* a-P0.8Si0.2O2.4/Ge stack: ML-r²SCAN with hybrid band edges (remark: a learned potential made the glass; this method failed a lab check) electron barrier 4.58 eV